# Estimates from a network trained on simulations for real and hypothetical materials (not first-principles results)

Formula & Symmetry & Case & Theory & Remark & Result \\
\hline
amorphous Ga26Se74 & - & - & ML-r2SCAN+D3 & a learned potential made the glass & estimated band gap excluding tail states 1.36 eV \\
Fm$\bar{3}$m Cu(111)/P2/c ZnWO$_{4}$(110) interface & - & - & ML-r2SCAN+rVV10 with HSE06 band edges & this method failed a lab check & electron injection barrier 0.69 eV \\
film of Zr2Ge(211) (I4/mcm) on BaNiO3(11-20) & - & - & ML-r2SCAN+rVV10 with HSE06 band edges & this method failed a lab check & electron injection barrier 0.40 eV \\
orthorhombic PdFrF$_{5}$ & Pnma & - & ML-r2SCAN+rVV10 & - & estimated E$_{gap}$ 1.44 eV \\
Pd(100) contact to 1L-α-In$_{2}$Se$_{3}$ (tetrahedral In down) & - & - & ML-r2SCAN+rVV10 & - & unrelaxed work of separation W$_{sep}$ 1.85 J/m² \\
Na(110) on La-ended La2SiO5(010) (X1 oxyorthosilicate structure) & - & - & ML-r2SCAN+rVV10 & this method failed a lab check & interfacial work of separation 0.57 J/m² \\
hexagonal titanium digermanide & P6$_{4}$22 & (10$\bar{1}$2) surface & ML-r²SCAN & - & E$_{vac}$ − E$_{F}$ 4.24 eV \\
Fm$\bar{3}$m Cu(100)/F$\bar{4}$3m AlSb(100) interface & - & - & ML-r2SCAN+rVV10 with HSE06 band edges & this method failed a lab check & electron injection barrier 1.12 eV \\
AuGa contact to 6H-SiC(0001) & - & - & ML-r2SCAN with HSE06 band edges & this method failed a lab check & electron injection barrier 1.25 eV \\
InGa2Si3P3S3 & Cmc21 & - & ML-r2SCAN+rVV10 & - & electron band mass 0.56 m_0 \\
tetragonal Ba$_{3}$Cr$_{6}$FeSb$_{16}$Rh$_{8}$ & I4mm & - & ML-HSE & - & estimated E$_{gap}$ 0.00 eV \\
monoclinic BaGeS$_{2}$ & P2$_{1}$ & (10$\bar{2}$) surface & ML-r2SCAN+rVV10 & - & surface energy 0.49 J/m² \\